Surrogate-model predictions

formula, space group, case, method, result
tetragonal rutile tin dioxide, -, Y_Sn-Nb_Sn, surrogate HSE06, pairing energy for Fermi level in the middle of the gap (positive means attraction) 0.77 eV
germanium, -, defect pair of vanadium in an interstitial position and a carbon substitutional, estimated HSE06, pairing energy for C_Ge^0 + vanadium_i^2+ -> (C_Ge-vanadium_i)^2+ (positive means attraction) 0.14 eV
silicon, -, O_i-Cl_i, ML-estimated HSE06, pairing energy for Cl_i^+ + O_i^0 -> (Cl_i-O_i)^+ (positive means attraction) 0.72 eV
ferroelectric orthorhombic hafnia, -, Lu_Hf-As_Hf, ML-predicted HSE06, pairing energy for Fermi level at the conduction band minimum (positive means attraction) -0.21 eV
IGZO, P2/m, "Mn_Ga-As_In, atomically ordered alloy", estimated HSE06, pairing energy for As_In^2+ + Mn_Ga^0 -> (As_In-Mn_Ga)^2+ (positive means attraction) 0.15 eV
α-quartz silica, -, F_O-Be_Si, estimated HSE06, pairing energy for neutral defects (positive means attraction) 6.35 eV
4H-SiC, P63mc, Mg on Si's site next to interstitial F, estimated HSE06, pairing energy for Fermi level in the middle of the gap (positive means attraction) 0.91 eV
HfZrO4, Pc, "Be on Zr's site next to N on O's site, an ordered alloy", surrogate HSE06, pairing energy for Be_Zr^2- + N_O^2+ -> (Be_Zr-N_O)^0 (positive means attraction) 2.17 eV
theta-aluminum oxide, -, K_i-Hf_Al, estimated HSE06, pairing energy for Hf_Al^- + K_i^+ + e⁻ -> (Hf_Al-K_i)^- (positive means attraction) 1.15 eV
zinc-blende InP, F-43m, vacancy of P next to interstitial Ni, surrogate HSE06, pairing energy for Fermi level at the conduction band minimum (positive means attraction) 0.93 eV
monoclinic gallium(III) oxide, -, Zr_Ga-Y_Ga, ML-predicted HSE06, pairing energy for neutral defects (positive means attraction) 0.07 eV
zircon (ZrSiO4), -, Sr_Zr-La_Zr, ML-predicted HSE06, pairing energy for La_Zr^- + Sr_Zr^0 -> (La_Zr-Sr_Zr)^- (positive means attraction) 0.17 eV
CuAu-I ordered In0.5Ga0.5As, P-4m2, "Na_i-Ti_In, atomically ordered alloy", ML-HSE06, pairing energy for neutral defects (positive means attraction) -0.33 eV
hafnium silicate, I4_1/amd, P_Si-F_O, ML-predicted HSE06, pairing energy for F_O^- + P_Si^+ -> (F_O-P_Si)^0 (positive means attraction) 1.82 eV
bixbyite indium(III) oxide, Ia-3, Zn_In-Ta_In, ML-estimated HSE06, pairing energy for Fermi level in the middle of the gap (positive means attraction) 0.99 eV
monoclinic ZrO2, P21/c, Si on Zr's site next to interstitial Co, ML-estimated HSE06, pairing energy for Si_Zr^2- + Co_i^0 -> (Si_Zr-Co_i)^2- (positive means attraction) 1.12 eV
zinc-blende GaAs, F-43m, interstitial Cl next to interstitial K, surrogate HSE06, pairing energy for Cl_i^- + K_i^+ -> (Cl_i-K_i)^0 (positive means attraction) 0.57 eV
α-quartz GeO2, P3121, In on Ge's site next to Mo on Ge's site, ML-predicted HSE06, pairing energy for In_Ge^- + Mo_Ge^2+ -> (In_Ge-Mo_Ge)^+ (positive means attraction) 1.69 eV
gallium phosphide, -, Ge_Ga-Al_Ga, ML-estimated HSE06, pairing energy for Al_Ga^0 + Ge_Ga^+ -> (Al_Ga-Ge_Ga)^+ (positive means attraction) 0.01 eV
zincblende boron nitride, -, Ge_B-Ge_B, surrogate HSE06, pairing energy for Ge_B^+ + Ge_B^+ -> (Ge_B-Ge_B)^2+ (positive means attraction) -0.93 eV
zinc oxide, -, Mo_Zn-Cl_O, ML-predicted HSE06, pairing energy for Fermi level at the conduction band minimum (positive means attraction) -0.37 eV
gallium nitride, -, Li_i-Si_Ga, ML-predicted HSE06, pairing energy for Si_Ga^+ + Li_i^+ -> (Si_Ga-Li_i)^2+ (positive means attraction) -0.5 eV
hexagonal La2O3, P-3m1, Ag on La's site next to interstitial Cl, ML-predicted HSE06, pairing energy for Ag_La^2- + Cl_i^- -> (Ag_La-Cl_i)^3- (positive means attraction) 0.46 eV
2H-WSe2, P63/mmc, Be on W's site next to Mg on W's site, surrogate HSE06, pairing energy for Be_W^0 + Mg_W^0 -> (Be_W-Mg_W)^0 (positive means attraction) 1.35 eV